Formula; Space group; Case; Functional; Remark; Result
Ag; Fm-3m; dilute Ba solute; ML-r²SCAN; -; solution enthalpy referenced to the pure solute element 1.05 eV
LiY3GeS7; P63; -; ML-r²SCAN; -; high-frequency relative permittivity 6.48
amorphous Ge-As-Te (35 at.% As and 23 at.% Te, balance Ge); -; -; ML-r²SCAN+rVV10; a learned potential made the glass; modulus of elasticity 37.7 GPa
MgRe2O5; P21/c; interstitial Re; ML-r²SCAN with HSE06 band edges; further charges may be stable; (0/-1) acceptor level above the valence band 1.50 eV
SrF2 (110) (Fm-3m)/Sr3Ti2O7 (001) (I4/mmm) heterojunction, coincidence cell 2; -; -; ML-r²SCAN+rVV10 with HSE06 band edges; -; valence band discontinuity ΔE_v (positive if higher in SrF2) -3.86 eV
Ra2ZnB2S6; C2/m, No. 12; -; ML-r²SCAN; -; bulk modulus B 37.3 GPa
C8H20Cl4N2Pb; P21/c, No. 14; at 300 K; ML-r²SCAN+rVV10; -; lattice thermal conductivity κ_l in the absence of isotopic disorder 0.97 W m-1 K-1
PbBi4Te7 (0001); P-3m1, No. 164; -; ML-r²SCAN+rVV10; -; surface energy 0.16 J m⁻²
Nd4GeO8; Pnma, No. 62; point defect Ni_O; ML-r²SCAN with HSE06 band edges; "further charges may be stable; 4f levels left out"; (+1/0) donor level above the valence band 2.92 eV
PdAgAu14; Amm2, No. 38; -; ML-r²SCAN; -; ħω_p 7.08 eV
Ni3Sn14Os6Au; Pm-3m, No. 221; pair of Au_Ni and Ni_Au antisite defects, charge: 0; ML-r²SCAN; -; antisite pair formation energy (nearby sites) 0.51 eV
HfSiS (001) (P4/nmm)/Ir2P (111) (Fm-3m) interface; -; -; ML-r²SCAN+rVV10; this method failed a lab check; work of separation 1.33 J m⁻²